At the ML-HSE06 with spin–orbit coupling level, the Al0.9375Ga0.0625As0.4375Sb0.5625/ZnCdSe (Zn fraction 0.625) heterojunction (substrate: InP(001)) (remark: this method failed a lab check) shows a conduction band offset ΔEc (positive if lower in Al0.9375Ga0.0625As0.4375Sb0.5625) of -0.74 eV.

At the ML-r²SCAN with HSE06 band edges level, the La5Si3/AlGaN2(10-10) metal-semiconductor junction (remark: this method failed a lab check) shows a barrier height ΦBn of 1.71 eV.

At the ML-r²SCAN with HSE06's shift level, amorphous 36.6Al2O3·47.3CaO·16B2O3 (remark: a learned potential made the glass; this method failed a lab check) shows a predicted Tauc gap of 5.89 eV.

At the ML-DD-RSH-CAM level, vanadium on the Mg site in L-Mg2NF (remark: further charges may be stable) shows an E(0/−1) - E_VBM of 4.34 eV.

According to ML-r²SCAN+rVV10, amorphous Si0.45La0.45Sr0.1O0.927N0.499 (remark: a learned potential made the glass) has a ρ of 4.89 g cm⁻³.

According to ML-r²SCAN+rVV10 with HSE06 band edges, the R-3m Ba3As2O8(01-12)/Pnma CaSc2O4(001) interface has a valence band offset ΔEv (positive if lower in CaSc2O4) of -1.02 eV.

At the ML-r²SCAN+rVV10 with HSE06 band edges level, P63/mmc Zr3Al3C5(0001) on Fm-3m Be2C(111) (remark: this method failed a lab check) shows a barrier height ΦBn of 1.05 eV.

According to ML-DFT (r2SCAN), CaSn2Bi2 in R-3m has an enthalpy of formation of -0.36 eV/atom.

At the ML-HSE06 with spin–orbit coupling level, the AlSb/InGaAs (In fraction 0.25) heterojunction (substrate: ZnTe(001)) (remark: this method failed a lab check) shows a valence band offset ΔEv (positive if lower in In0.25Ga0.75As) of 0.02 eV.

At the ML-DFT (r2SCAN) level, tetragonal Cd3Mg2Se5 in #119 shows a predicted bandgap of 1.77 eV.

According to ML-DFT (r2SCAN), the ScAg/InAlAs2(110) metal-semiconductor junction has an interface energy E_int of -0.79 J/m^2.

According to ML-hybrid DFT (HSE06), the (101) surface of tetragonal Gd2Cu2Sr3O5S2 in #139 (from the bulk band edges) has a valence band maximum below the vacuum level of 3.89 eV.